ML-r²SCAN gives BaRh6As4 (P-6m2) a DOS at the Fermi level of 0.507 per eV per atom.
ML-r2SCAN+rVV10 gives CaSr3Te4 (P4/mmm) a phonon contribution to the Helmholtz free energy (T = 298 K) of -58 meV per atom.
ML-r²SCAN gives SrMg2Sn (Cmcm) a tensile modulus of 63 GPa.
ML-r2SCAN+SOC gives CaSrOS (Pca2_1) a spin splitting of the conduction band of 0.0 meV.